At the ML-r²SCAN level, the (213) surface of Zn₂AgPd₉ in P4/mmm shows a surface energy of 1.46 J m-2.